Machine-learning estimates, not calculations

The B_Zr-Ba_Zr pair in monoclinic ZrO2 was studied in ML-estimated HSE06, where its binding energy, neutral complex from neutral partners equals 2.14 eV.
Within ML-predicted HSE06, iron replacing a hafnium atom next to interstitial carbon in monoclinic HfO2 (space group P21/c) is found to have a binding energy (positive if they attract) (Fe_Hf(-1) + C_i(0) → Fe_Hf–C_i(-1)) of 1.5 eV.
B substituting for Si paired with O replacing a Ge atom in zinc-blende SiGe (an ordered alloy) was studied in ML-estimated HSE06, where its binding energy (positive if they attract) (Fermi level at mid-gap) equals 0.76 eV.
Within surrogate HSE06, the Ga_Si-Se_N pair in β-Si3N4 (space group P63/m) is found to have a fixed-charge binding energy (q = 0) of 0.91 eV.
Within ML-estimated HSE06, a nearest-neighbor pair of W at an Al site and Fe at an Al site in wurtzite AlN (space group P63mc) is found to have a charge-conserving binding energy for Fe_Al(-1) + W_Al(0) → Fe_Al–W_Al(-1) of 0.46 eV.
Within ML-predicted HSE06, the Cu_Zn-F_i complex in wurtzite ZnO (space group P63mc) is found to have an energy lowering upon pairing, Cu_Zn(0) + F_i(+1) → Cu_Zn–F_i(+1) of 0.39 eV.
Within estimated HSE06, one F atom in an interstitial position paired with one Se atom in place of a host N atom at nearest-neighbour distance in orthorhombic Si2N2O is found to have a complex binding energy, Se_N(+1) + F_i(0) → Se_N–F_i(+1) of 0.67 eV.
The Cd-on-B substitution adjacent to Se on the N sublattice in bulk hexagonal BN was studied in ML-estimated HSE06, where its pair binding energy (Cd_B(+1) + Se_N(+1) → Cd_B–Se_N(+2)) equals 0.6 eV.
Within estimated HSE06, substitutional Li on the Ga site next to Si at a site normally held by As in zinc-blende GaAs is found to have a stabilization energy of the pair in Li_Ga(-2) + Si_As(-1) → Li_Ga–Si_As(-3) of -1.1 eV.
S substituting for Si beside Cl at a Si site in 4H-SiC was studied in surrogate HSE06, where its pair binding energy for a Fermi level at the valence band's top equals -2.25 eV.
Within estimated HSE06, Na replacing a Sr atom beside substitutional Ge on the Ti sublattice in tetragonal SrTiO3 is found to have a binding energy (positive if they attract) (Ge_Ti(0) + Na_Sr(-1) → Ge_Ti–Na_Sr(-1)) of -0.14 eV.
A single F interstitial next to the F_O substitutional defect in Hf0.5Zr0.5O2 in hafnia's polar orthorhombic form, with Hf and Zr in alternate (001) planes was studied in ML-estimated HSE06, where its binding energy in the neutral charge state equals 4.6 eV.
Within surrogate HSE06, one Zn atom in place of a host Si atom directly beside N at an interstitial site in silicon is found to have a binding energy for all-neutral constituents of 1.73 eV.
A single Y atom replacing Si paired with an extra Fe atom between lattice sites at nearest-neighbour distance in HfSiO4 (space group I41/amd) was studied in ML-HSE06, where its stabilization energy of the pair in Y_Si(-1) + Fe_i(+2) → Y_Si–Fe_i(+1) equals 1.35 eV.
Within ML-estimated HSE06, gallium replacing an indium atom beside a Cl_P substitution in zinc-blende InP is found to have a binding energy of the 0 complex of 0.33 eV.
A single As atom replacing La with Na on the La sublattice as its nearest neighbour in hexagonal La2O3 (space group P-3m1) was studied in ML-estimated HSE06, where its binding energy of the pair in charge state +2 equals 0.66 eV.
A complex of substitutional Be on the Ga sublattice and a Na_i interstitial in hexagonal GaN was studied in ML-predicted HSE06, where its charge-conserving binding energy for Be_Ga(-1) + Na_i(+1) → Be_Ga–Na_i(0) equals 0.85 eV.
Li on the Al sublattice with Mg at a site normally held by Al as its nearest neighbour in sapphire (Al2O3) was studied in estimated HSE06, where its energy lowering upon pairing, Li_Al(0) + Mg_Al(-1) → Li_Al–Mg_Al(-1) equals 0.38 eV.
Within ML-estimated HSE06, substitutional Mg on the C site in the first coordination shell of an interstitial F atom in C (space group Fd-3m) is found to have a binding energy associated with Mg_C(-1) + F_i(-1) → Mg_C–F_i(-2) of 0.91 eV.
The In_Ti-Nb_Ti complex in anatase TiO2 was studied in ML-predicted HSE06, where its binding energy (positive if they attract) (Fermi level at mid-gap) equals 0.09 eV.
B on W's site next to Ta on W's site in 2H-WS2 (space group P63/mmc) was studied in ML-predicted HSE06, where its Fermi-level-dependent binding energy at the conduction band's bottom equals -1.23 eV.
Within estimated HSE06, one Ga atom in place of a host B atom immediately neighbouring substitutional C on the B site in cubic BAs (space group F-43m) is found to have a binding energy associated with C_B(-1) + Ga_B(0) → C_B–Ga_B(-1) of 0.23 eV.
Si on In's site next to Zr on In's site in In0.5Ga0.5As, with In and Ga in alternate (001) planes (the real alloy is mostly random) was studied in ML-estimated HSE06, where its binding energy for E_F pinned at mid-gap equals -0.28 eV.
Within surrogate HSE06, Li in place of one Si atom next to a N atom occupying an O site in α-quartz SiO2 is found to have a binding energy associated with Li_Si(-1) + N_O(0) → Li_Si–N_O(-1) of 2.65 eV.
The Sr_Sn-W_Sn pair in rutile SnO2 was studied in estimated HSE06, where its stabilization energy of the pair in Sr_Sn(0) + W_Sn(+2) → Sr_Sn–W_Sn(+2) equals 0.76 eV.
Within ML-HSE06, a complex of Re at a site normally held by W and In occupying one W site at nearest-neighbour separation in bulk 2H-WSe2 is found to have a binding energy of the pair in charge state -1 of 0.83 eV.
Arsenic substituting for gallium paired with sulfur at a phosphorus site in zinc-blende GaP was studied in ML-HSE06, where its binding energy (positive if they attract) (As_Ga(0) + S_P(+1) + 2 e⁻ → As_Ga–S_P(-1)) equals 0.75 eV.
The B-on-Ga substitution as a nearest neighbour of the F_i defect in β-Ga2O3 was studied in estimated HSE06, where its pair binding energy (B_Ga(0) + F_i(0) → B_Ga–F_i(0)) equals 0.69 eV.
A Ta atom occupying an In site next to W at an In site in InGaZnO4 (space group P2/m) (an ordered alloy) was studied in ML-HSE06, where its energy released by the reaction Ta_In(+2) + W_In(+1) → Ta_In–W_In(+3) equals -0.4 eV.